Estimates, from a fitted model

For each compound: ML-estimated band gap [eV]; ML-estimated static dielectric constant; ML-estimated thermal conductivity k [W/m·K]; ML-estimated volume per atom [Å³]
Y3GaCuSe7 | 1.78, 14.2, 1.0, 23
Sr3N0.874Br0.046O0.06Sb | 1.17, 24.5, 1.5, 28
Bi3O4F | 2.95, 31.9, 1.2, 16.5
RbZnAsS4 | 2.67, 8.0, 1.3, 27
In3WO7 | 3.08, 27.3, 3.5, 12.1
RbRe3Se4Br2 (No. 14) | 1.67, 9.9, 1.1, 27
Co2InZrO6 | 2.15, 17.1, 4.4, 11.0
La0.8Y0.2H3 | 2.08, 23.7, 3.3, 11.0
CsPbI0.14Br2.86 (No. 62) | 2.34, 21.1, 0.23, 39
DyTeClO4 (No. 12) | 3.68, 9.3, 3.1, 17.1
TeS | 1.38, 18.6, 1.9, 28
CsTi0.36W1.64O6 | 3.34, 25.6, 1.4, 15.4
Ga9AgTe14 | 1.08, 12.8, 1.4, 31
Ga1.6Sb0.4S0.3 | 0.71, 25.6, 6.5, 23
SnH5CI1.2Br1.8N2 | 2.01, 6.9, 1.0, 18.9
BiSeCl | 1.52, 37.4, 1.0, 27
Mg0.7Ca0.3S | 4.66, 12.4, 5.1, 19.3
AlTe2 | 1.45, 14.8, 1.5, 32
BaCuSb0.25Bi0.75Se3 | 1.10, 23.2, 0.46, 27
Ag7PO6 | 1.89, 10.7, 1.0, 14.5
Sr2ZrPtO6 | 2.52, 21.8, 4.1, 13.0
TaSnAlO6 | 4.47, 18.3, 11, 10.9
Gd2O2.4Te0.6 | 2.56, 20.6, 3.1, 17.6
MgSe2 | 2.50, 10.7, 2.9, 22
BaLi2ZrS4 | 3.06, 13.1, 1.7, 22
CsPrSnS4 | 2.73, 11.5, 0.8, 30
Na3SCl | 3.82, 7.9, 2.8, 23
Sm0.6Tm0.4GdO3 | 5.23, 21.4, 1.9, 14.6
Cu1.95Co1.1Sn0.24Ge0.72Se4 | 1.25, 13.9, 2.2, 22
Gd2NiMnS6 | 0.84, 20.7, 1.4, 19.1
Gd2.92Sc1.08S6 | 1.73, 21.6, 1.3, 22
Ca3GaP3 (No. 62) | 1.48, 15.3, 2.4, 23